Estimates for ideal, clean interfaces

ML-predicted r2SCAN+rVV10 run on P-6m2 NbN(10-10) on Fd-3m Ge(110) (remark: this method failed a lab check: work of separation) finished: interface separation energy = 1.31 J/m^2
ML-predicted r2SCAN+rVV10 run on P6_3/mmc Ti(10-11) grown on P6_3/mmc Re(10-10) finished: interface separation energy = 5.49 J/m^2
ML-predicted r2SCAN+rVV10 run on TiN(001) on TiAl-ended Ti3AlC(001) (antiperovskite structure) (remark: this method has passed no lab check, and failed one on pairs that react) finished: work of interfacial separation per unit area = 1.75 J/m^2
ML-predicted r2SCAN+rVV10 run on P6/mmm NdGa2(0001) on C2/m In2Ge2O7(010) (remark: this method failed a lab check: work of separation) finished: interface separation energy = 3.06 J/m^2
ML-predicted r2SCAN+rVV10 run on Pm-3m Sc3InN(100) on P43212 ZnP2(001) (remark: this method failed a lab check: work of separation) finished: interface separation energy = 1.73 J/m^2
ML-predicted r2SCAN+rVV10 run on Cmcm YSi(111) grown on P4mm BaTiO3(100) (remark: this method failed a lab check: work of separation) finished: interface separation energy = 1.61 J/m^2
ML-predicted r2SCAN+rVV10 run on P63/mcm Zr5Ge3(10-10) on I-42d CdSiAs2(110) (remark: this method failed a lab check: work of separation) finished: interface separation energy = 2.43 J/m^2
ML-predicted r2SCAN+rVV10 run on P63mc MgTe(10-10) on Fm-3m BaF2(111) finished: interface separation energy = 0.76 J/m^2
ML-predicted r2SCAN+rVV10 run on I4/mmm In(101) grown on F-43m AlAs(100) (remark: this method failed a lab check: work of separation) finished: interface separation energy = 1.07 J/m^2
ML-predicted r2SCAN+rVV10 run on P43212 ZnP2(001) on Fm-3m CaO(100) finished: interface separation energy = 0.68 J/m^2
ML-predicted r2SCAN+rVV10 run on P-3m1 Ta2C(01-11) grown on P4/mbm V3B2(100) finished: interface separation energy = 5.41 J/m^2
ML-predicted r2SCAN+rVV10 run on I4_1/a CaMoO4(001) grown on Fd-3m La2Sn2O7(100) finished: interface separation energy = 0.84 J/m^2
ML-predicted r2SCAN+rVV10 run on Fm-3m Cu(110) grown on R-3m RbSmO2(0001) (remark: this method failed a lab check: work of separation) finished: interface separation energy = 0.44 J/m^2
ML-predicted r2SCAN+rVV10 run on Im-3m Mo(100) grown on Imm2 Cu2SnTe3(010) finished: interface separation energy = 2.74 J/m^2
ML-predicted r2SCAN+rVV10 run on NiAl(110)/C49-type TiSi2(001) (remark: this method has passed no lab check, and failed one on pairs that react) finished: work of interfacial separation per unit area = 2.85 J/m^2
ML-predicted r2SCAN+rVV10 run on Pnma Cr3C(010) grown on I4/mcm Ta2Si(112) finished: interface separation energy = 6.31 J/m^2
ML-predicted r2SCAN+rVV10 run on C2/m CuAl(11-2) grown on P2_1/m ZrS3(001) (remark: this method failed a lab check: work of separation) finished: interface separation energy = 1.02 J/m^2
ML-predicted r2SCAN+rVV10 run on Au(111)/OsO2(101) (remark: this method has passed no lab check, and failed one on pairs that react) finished: work of interfacial separation per unit area = 1.4 J/m^2
ML-predicted r2SCAN+rVV10 run on I4/mmm Y2BiO2(101) grown on P2_1/m Ir4Si5(001) finished: interface separation energy = 1.67 J/m^2
ML-predicted r2SCAN+rVV10 run on Os(0001)/ε-TaN-type TaN(11−20) (remark: this method has passed no lab check, and failed one on pairs that react) finished: work of interfacial separation per unit area = 2.83 J/m^2
ML-predicted r2SCAN+rVV10 run on Ga(010)/Bi2O3(010) (remark: this method failed a lab check: a work of adhesion's change between two substrates) finished: work of interfacial separation per unit area = 0.88 J/m^2
ML-predicted r2SCAN+rVV10 run on Fm-3m LaH2(111) grown on Pmn2_1 Ag3PSe4(010) (remark: this method failed a lab check: work of separation) finished: interface separation energy = 1.94 J/m^2
ML-predicted r2SCAN+rVV10 run on Pm-3m Sr3SnO(100) grown on Cmcm HfGe2(010) finished: interface separation energy = 1.95 J/m^2
ML-predicted r2SCAN+rVV10 run on Cmcm TiSi2(001) grown on Fm-3m LiBr(100) (remark: this method failed a lab check: work of separation) finished: interface separation energy = 0.29 J/m^2
ML-predicted r2SCAN+rVV10 run on Fm-3m Au(111) grown on C2/m Ta2Te3(20-1) finished: interface separation energy = 0.76 J/m^2
ML-predicted r2SCAN+rVV10 run on Fm-3m HfC(100) grown on Fd-3m LuRh2(100) finished: interface separation energy = 3.09 J/m^2
ML-predicted r2SCAN+rVV10 run on P4/mbm Hf3Si2(100) grown on P6_3/m Nb3Te4(10-10) finished: interface separation energy = 2.38 J/m^2
ML-predicted r2SCAN+rVV10 run on Fm-3m Cu(110) grown on P3_221 CaIr2P2(10-10) (remark: this method failed a lab check: work of separation) finished: interface separation energy = 2.12 J/m^2
ML-predicted r2SCAN+rVV10 run on Fm-3m BaS(100) grown on P6_3/mmc LiO(0001) finished: interface separation energy = 0.71 J/m^2
ML-predicted r2SCAN+rVV10 run on Ga(010) on LiYF4(101) (scheelite structure) (remark: this method failed a lab check: a work of adhesion's change between two substrates) finished: work of interfacial separation per unit area = 0.38 J/m^2
ML-predicted r2SCAN+rVV10 run on I4/mmm In(101) on P21/c NdS2(100) (remark: this method failed a lab check: work of separation) finished: interface separation energy = 0.67 J/m^2
ML-predicted r2SCAN+rVV10 run on P4_2/mnm MoO2(100) grown on Aea2 Si2CN4(100) (remark: this method failed a lab check: work of separation) finished: interface separation energy = 1.08 J/m^2